A fitted model's guesses for possibly hypothetical materials

With ML-r²SCAN, we obtain for a crystalline Ta3HfC4 gate electrode on a-HfO2, with 7 O/nm² at the interface (remark: a learned potential made the glass) a work of separation W_sep without relaxation of 2.61 J/m^2.
Calculations on Sr3Fe on amorphous HfO2 with 4.5 O/nm² between them with ML-r²SCAN (remark: a learned potential made the glass) yield a work of separation W_sep without relaxation of 2.82 J/m^2.
Calculations on an AgBa gate electrode on a-ZrO2 with ML-r²SCAN (remark: a learned potential made the glass) yield a work of separation W_sep without relaxation of 2.29 J/m^2.
With ML-r²SCAN, we obtain for CuNi on amorphous HfO2 with 4.5 O/nm² between them (remark: a learned potential made the glass) a work of separation W_sep without relaxation of 2.57 J/m^2.
With ML-r²SCAN, we obtain for crystalline HfWN2 on amorphous ZrO2 (remark: a learned potential made the glass) a work of separation W_sep without relaxation of 1.49 J/m^2.
With ML-r²SCAN, we obtain for an OsZr gate electrode on a-ZrO2, with 4.5 O/nm² at the interface (remark: a learned potential made the glass) a work of separation W_sep without relaxation of 4.04 J/m^2.
With ML-r²SCAN, we obtain for a crystalline RuW gate electrode on a-Al2O3 (remark: a learned potential made the glass) a work of separation W_sep without relaxation of 2.39 J/m^2.
Calculations on Hf3Re on amorphous HfSiO4 with ML-r²SCAN (remark: a learned potential made the glass) yield a work of separation W_sep without relaxation of 2.82 J/m^2.
Calculations on a largely disordered Cu3Zr gate electrode on a-HfSiO4 with ML-r²SCAN (remark: a learned potential made the glass) yield a work of separation W_sep without relaxation of 2.26 J/m^2.
With ML-r²SCAN, we obtain for a ScBi gate electrode on a-SiO2 (remark: a learned potential made the glass) a work of separation W_sep without relaxation of 0.79 J/m^2.
With ML-r²SCAN, we obtain for Mn3Cr on amorphous SiO2 (remark: a learned potential made the glass) a work of separation W_sep without relaxation of 1.48 J/m^2.
With ML-r²SCAN, we obtain for a NiTc gate electrode on a-ZrO2, with 2 O/nm² at the interface (remark: a learned potential made the glass) a work of separation W_sep without relaxation of 2.64 J/m^2.